Surrogate-model predictions

Task: estimate the ML-predicted HSE06 result for Sn on B's site next to Y on B's site in hexagonal BN.
Answer: reaction energy gain for Sn_B(+1) + Y_B(0) → Sn_B–Y_B(+1) 0.37 eV

Q: What does surrogate HSE06 give for an As atom occupying an O site paired with a Ca_Ga substitution in β-Ga2O3?
A: The energy released by the reaction As_O(+5) + Ca_Ga(-1) → As_O–Ca_Ga(+4) is 2.55 eV.

Q: What does surrogate HSE06 give for Ti on the Al site beside substitutional Na on the Al sublattice in wurtzite AlN?
A: The binding energy in the neutral charge state is 3.31 eV.

Q: What does ML-HSE06 give for an extra, interstitial copper atom next to an extra, interstitial lithium atom in fluorite CeO2?
A: The fixed-charge binding energy (q = 0) is 0.54 eV.

Q: What does ML-predicted HSE06 give for the Br_N-C_N pair in wurtzite GaN?
A: The binding energy (positive if they attract) (Br_N(+2) + C_N(0) → Br_N–C_N(+2)) is 0.3 eV.

Task: estimate the ML-HSE06 result for the first-neighbour pair formed by one Te atom in place of a host As atom and substitutional Sr on the Ga site in zinc-blende GaAs.
Answer: charge-conserving binding energy for Sr_Ga(-1) + Te_As(+1) → Sr_Ga–Te_As(0) 0.43 eV

Task: estimate the ML-estimated HSE06 result for P on Ge's site next to Sn on Ge's site in quartz-type GeO2.
Answer: E_B (neutral) 0.2 eV

Q: What does ML-estimated HSE06 give for a V_Si vacancy next to a copper interstitial in silicon?
A: The charge-conserving binding energy for v_Si(-2) + Cu_i(+1) → v_Si–Cu_i(-1) is 2.03 eV.

Task: estimate the surrogate HSE06 result for C on O's site next to interstitial Be in bixbyite In2O3.
Answer: binding energy (positive if they attract) (C_O(+2) + Be_i(+2) → C_O–Be_i(+4)) -0.91 eV

Task: estimate the ML-estimated HSE06 result for an empty Hf lattice site adjacent to substitutional Ge on the Zr site in HfZrO4 [Pc] (an ordered alloy).
Answer: association energy for Ge_Zr(0) + v_Hf(0) → Ge_Zr–v_Hf(0) 0.6 eV

Q: What does ML-predicted HSE06 give for Fe on the Al site paired with a Zr atom occupying an Al site in α-Al2O3?
A: The binding energy when E_F lies at the valence band's top is -0.75 eV.

Q: What does surrogate HSE06 give for the nearest-neighbour configuration of the Mn_i defect and a single Cl atom replacing O in bixbyite Y2O3?
A: The binding energy of the -2 complex is 0.28 eV.

Task: estimate the surrogate HSE06 result for a Ta_Mo substitution beside an Al atom occupying a Mo site in 2H-MoS2.
Answer: reaction energy gain for Al_Mo(-1) + Ta_Mo(-1) + h⁺ → Al_Mo–Ta_Mo(-1) -0.12 eV

Q: What does ML-HSE06 give for Te on the Ge site next to a Be atom at an interstitial site in diamond-cubic Ge [Fd-3m]?
A: The charge-conserving binding energy for Te_Ge(+2) + Be_i(0) → Te_Ge–Be_i(+2) is 0.56 eV.

Q: What does ML-estimated HSE06 give for an interstitial F atom and the Se-on-O substitution side by side in alpha-quartz SiO2 [P3221]?
A: The binding energy at E_F = mid-gap is 0.51 eV.

Task: estimate the ML-HSE06 result for the Mg_Cu-Sr_Cu pair in cuprite Cu2O.
Answer: binding energy (positive if they attract) (Fermi level at the conduction band's bottom) 0.48 eV

Task: estimate the surrogate HSE06 result for Cl on C's site next to S on C's site in 4H-SiC [P63mc].
Answer: binding energy (positive if they attract) (Cl_C(+2) + S_C(+2) → Cl_C–S_C(+4)) -1.61 eV

Q: What does surrogate HSE06 give for Y on Hf's site next to interstitial F in polar orthorhombic HfO2?
A: The binding energy (positive if they attract) (Y_Hf(-1) + F_i(-1) → Y_Hf–F_i(-2)) is 0.23 eV.

Task: estimate the ML-predicted HSE06 result for a complex of the Be_i defect and a single P vacancy at nearest-neighbour separation in zinc-blende GaP.
Answer: pair binding energy at total charge +1 2.18 eV

Q: What does estimated HSE06 give for a complex of F on the Si site and Sb on the Si site in zinc-blende SiGe [F-43m] (an ordered alloy)?
A: The binding energy of the complex formed via F_Si(+1) + Sb_Si(+1) → F_Si–Sb_Si(+2) is 0.35 eV.

Q: What does ML-predicted HSE06 give for I substituting for Te paired with P at a site normally held by Te at nearest-neighbour distance in zinc-blende CdTe [F-43m]?
A: The binding energy (positive if they attract) (I_Te(+1) + P_Te(-1) → I_Te–P_Te(0)) is 0.38 eV.

Task: estimate the surrogate HSE06 result for Re on Mg's site next to interstitial Ni in rock-salt MgO.
Answer: charge-neutral pair binding energy 0.81 eV

Task: estimate the estimated HSE06 result for the C-on-Te substitution directly beside one Li atom in place of a host Zn atom in zinc-blende ZnTe.
Answer: binding energy of the complex formed via C_Te(0) + Li_Zn(-1) → C_Te–Li_Zn(-1) 0.43 eV

Task: estimate the ML-estimated HSE06 result for substitutional C on the Zr sublattice paired with a Cr interstitial in m-ZrO2.
Answer: binding energy of the pair in charge state +4 1.2 eV

Task: estimate the surrogate HSE06 result for the As_O-P_Hf complex in hafnon, HfSiO4.
Answer: binding energy for As_O(0) + P_Hf(+1) → As_O–P_Hf(+1) 1.75 eV

Task: estimate the ML-estimated HSE06 result for a single Ga atom replacing Sn next to substitutional P on the Sn site in tetragonal SnO.
Answer: binding energy for Ga_Sn(+1) + P_Sn(+1) → Ga_Sn–P_Sn(+2) 0.08 eV

Q: What does ML-predicted HSE06 give for Cd on the Zn sublattice as a nearest neighbour of a single Mg atom replacing Zn in wurtzite ZnO?
A: The binding energy (positive if they attract) (Cd_Zn(0) + Mg_Zn(0) → Cd_Zn–Mg_Zn(0)) is 0.02 eV.

Q: What does ML-predicted HSE06 give for a nearest-neighbor pair of Sc on the La site and Na at a La site in hexagonal La2O3?
A: The binding energy (Fermi level at mid-gap) is 0.16 eV.

Q: What does ML-HSE06 give for Fe on In's site next to Ni on In's site in zinc-blende InP?
A: The binding energy (positive if they attract) (Fe_In(0) + Ni_In(0) → Fe_In–Ni_In(0)) is 0.15 eV.